{"compound": "SrLa2F8", "space_group": "C2/m", "method": "ML-DFT (r2SCAN)", "predicted band gap [eV]": 7.20}
{"compound": "(110)-oriented Ti2Fe2Pd surface", "space_group": "P4/mbm", "method": "ML-DFT (r2SCAN)", "surface energy [J/m²]": 2.07}